A Ti_Al center in mullite-type Bi₂Al₄O₉ was studied in ML-r2SCAN with HSE06 band edges (remark: further charges may be stable), where its trap level E_t − E_v (1-/0) equals 4.0 eV.

A V_P center in In₇P₅Te₃ (R3m, no. 160) was studied in ML-r2SCAN with HSE06 band edges (remark: further charges may be stable), where its trap level E_t − E_v (1-/0) equals 0.4 eV.

Within ML-HSE06, F on O's site in CaAu2O4 (I41/a) (remark: further charges may be stable) is found to have a trap level E_t − E_v (1-/0) of 2.7 eV.

Within ML-r2SCAN with HSE06 band edges, As on S's site in Cd3ZnS4 (P-43m) (remark: further charges may be stable) is found to have a trap level E_t − E_v (1-/0) of 1.1 eV.

A Sb_Te center in BeTe (F4̄3m, no. 216) was studied in ML-r2SCAN with HSE06 band edges (remark: further charges may be stable), where its trap level E_t − E_v (1-/0) equals 0.6 eV.

Within ML-HSE06, a Li_Hg center in HgO (P4/nmm, no. 129) (remark: further charges may be stable) is found to have a trap level E_t − E_v (1-/0) of 0.3 eV.

A F_Se center in TlPt₂Se₃ (P3̄m1, no. 164) was studied in ML-r2SCAN with HSE06 band edges (remark: further charges may be stable), where its trap level E_t − E_v (1-/0) equals 0.8 eV.

A Te_O center in TeO₃ (P6₃/mmc, no. 194) was studied in ML-DD-RSH-CAM (remark: further charges may be stable), where its trap level E_t − E_v (1-/0) equals 3.7 eV.

A Ti_Nb center in Ag₃NbSe₂S₂ (Cmm2, no. 35) was studied in ML-r2SCAN+rVV10 with HSE06 band edges (remark: further charges may be stable), where its trap level E_t − E_v (1-/0) equals 0.2 eV.

An I_Se center in RuPSe (P2₁/c, no. 14) was studied in ML-r2SCAN with HSE06 band edges (remark: further charges may be stable), where its trap level E_t − E_v (1-/0) equals 0.7 eV.

Au on Mg's site in MgGa2O4 (Imma) was studied in ML-DD-RSH-CAM (remark: further charges may be stable), where its trap level E_t − E_v (1-/0) equals 5.4 eV.

A Zr_La center in La₄Si₂O₇Se₃ (I4₁/amd, no. 141) was studied in ML-HSE06 (remark: further charges may be stable), where its trap level E_t − E_v (1-/0) equals 2.7 eV.

Within ML-HSE06, a Ca_Hf center in CaCoHf₂N₄ (Cmcm, no. 63) (remark: further charges may be stable) is found to have a trap level E_t − E_v (1-/0) of 0.0 eV.

Within ML-HSE06, a Nb_O center in NaIO₄ (I4₁/a, no. 88) (remark: further charges may be stable) is found to have a trap level E_t − E_v (1-/0) of 3.3 eV.

A N_O center in Zn₁₂ThSi₅O₂₄ (P1, no. 1) was studied in ML-r2SCAN with HSE06 band edges (remark: further charges may be stable), where its trap level E_t − E_v (1-/0) equals 2.3 eV.

Within ML-r2SCAN with HSE06 band edges, S on F's site in BaHg2AlO4F (I4/mcm) (remark: further charges may be stable) is found to have a trap level E_t − E_v (1-/0) of 1.5 eV.